Properties predicted by machine learning for known or invented materials (not calculations):

ML-DFT (r2SCAN) gives the Ir_Ti + Ti_Ir antisite pair in Ti3MoIr2 in Cmmm (charge: 0) an energy required to interchange two atoms on nearby lattice sites of 2.51 eV.
ML-DFT (r2SCAN) gives the S_Na + Na_S antisite pair in NaLiS in Pnma (charge: 0) an energy required to interchange two atoms on nearby lattice sites of 4.49 eV.
ML-DFT (r2SCAN) predicts that the Co_Ru + Ru_Co antisite pair in FeCoRu6 in P4/mmm (charge: 0) has an energy required to interchange two atoms on nearby lattice sites of -0.29 eV.
ML-DFT (r2SCAN) gives O and Se on each other's sites in Zn4Se3O in R3m (charge: 0) an energy required to interchange two atoms on nearby lattice sites of -0.29 eV.